# Machine-learning estimates for possibly hypothetical materials (not first-principles results)

Task: estimate the ML-r²SCAN+rVV10 result for a (011̄2)-oriented surface of RbLaS₂ (space group R3̄m, No. 166).
Answer: ionization energy 4.7 eV

Task: estimate the ML model of a dielectric-dependent hybrid + spin-orbit coupling result for β-Al0.75In0.5Ga0.75O3/β-Al1.25In0.25Ga0.5O3 on β-In0.25Ga1.75O3(010) (remark: this method failed a lab check).
Answer: electron barrier from the first layer into the second 0.7 eV

Task: estimate the ML-DFT (r2SCAN) result for PbGeS glass (atomic ratio Pb:Ge:S = 27:36:37) (remark: a learned potential made the glass).
Answer: static dielectric constant 26

Q: What does ML-DFT (r2SCAN) give for a (103)-oriented surface of Y₇Co₂Te₂ (space group Imm2, No. 44)?
A: The work function is 3.1 eV.

Q: What does ML-DFT (r2SCAN) give for the Rh–Mn exchange defect in Mn₂Rh (space group Cmcm, No. 63) (charge: 0)?
A: The energy to exchange two nearby atoms is 0.7 eV.

Task: estimate the ML-HSE06 + spin-orbit coupling result for the aluminum antimonide/aluminum arsenide heterojunction grown on InP(001) (remark: this method failed a lab check).
Answer: hole barrier from the first layer into the second 0.9 eV

Task: estimate the ML-r²SCAN+rVV10 result for amorphous Hf79Mo11Sc10 oxynitride with 11% N (remark: a learned potential made the glass).
Answer: formation energy -3.4 eV/atom

Q: What does ML-DFT (r2SCAN) give for SrAg2O3 (space group Pmmn)?
A: The plasma frequency is 3.5 eV.

Task: estimate the ML-DFT (r2SCAN) result for a (101)-oriented surface of CuZn₂InS₄ (space group I4̄2m, No. 121) (from the bulk band edges).
Answer: ionization energy 5.5 eV

Q: What does ML-r²SCAN+rVV10 give for Hf3Zr3Nb3Ga2Se4 (space group P63/mmc)?
A: The bulk modulus is 142 GPa.

Task: estimate the ML-r²SCAN+rVV10 result for hexagonal AlTi₄N₃(0001) on hexagonal vanadium aluminum carbide (0001) (remark: this method failed a lab check).
Answer: work of separation 5.5 J/m²

Q: What does ML-DFT (r2SCAN) give for K₂TiTeO₆ (space group Fm3̄m, No. 225) (remark: without LO-TO splitting)?
A: The highest zone-center phonon is 778 cm⁻¹.

Q: What does ML-HSE06 + spin-orbit coupling give for In0.125Al0.4375Ga0.4375P/In0.0625Ga0.9375P on GaAs(001) (remark: this method failed a lab check)?
A: The electron barrier from the first layer into the second is 0.1 eV.

Q: What does ML-r²SCAN with hybrid band edges give for amorphous B1O0.6N0.6 on 4H-SiC (remark: a learned potential made the glass; this method failed a lab check)?
A: The electron barrier is 3.1 eV.

Q: What does ML-r²SCAN with HSE06 band edges give for fluorine substituting for oxygen (F(O)) in Ba₂InNbO₆ (space group Fm3̄m, No. 225) (remark: further charges may be stable)?
A: The transition level above valence band (+1/0) is 4.2 eV.

Task: estimate the ML-hybrid DFT (HSE06) result for barium on the silicon site (Ba(Si)) in BaMnSiSe₄ (space group P2₁/m, No. 11) (remark: further charges may be stable).
Answer: transition level above valence band (0/-1) 0.8 eV

Task: estimate the ML-rev-vdW-DF2 result for ZrO3 (space group P21/m).
Answer: estimated band gap 2.5 eV

Task: estimate the ML-r²SCAN+rVV10 with HSE06 band edges result for Pt3Sn(111) on Al2O3(100) (β-gallia structure).
Answer: electron barrier 3.4 eV

Q: What does ML-r²SCAN+rVV10 with HSE06 band edges give for a cesium vacancy defect (Vac(Cs)) in Cs₂O₃ (space group Cmc2₁, No. 36) (remark: further charges may be stable)?
A: The transition level above valence band (0/-1) is 1.3 eV.

Task: estimate the ML-HSE06 + spin-orbit coupling result for the In₀.₁₈₇₅Al₀.₃₇₅Ga₀.₄₃₇₅N/AlGaN (87.5% Al) heterojunction grown on ZnO(101̄0) (remark: this method failed a lab check).
Answer: hole barrier from the first layer into the second 0.3 eV

Task: estimate the ML-r²SCAN+U result for HgF2 (space group Pa-3) (at 300 K).
Answer: isotopically pure lattice thermal conductivity 1.7 W/(m K)

Task: estimate the ML-DFT (r2SCAN) result for Ge₂MgC (space group R3m, No. 160).
Answer: phonon-limited resistivity at 300 K 16 μΩ cm

Task: estimate the ML-hybrid DFT (HSE06) result for BaSr₄Si₂Se₄ (space group P2₁/m, No. 11).
Answer: estimated band gap 1.5 eV

Q: What does ML-r²SCAN and HSE06 give for Cu₂AgSnF₉ (space group P2₁/c, No. 14)?
A: The static dielectric constant is 6.1.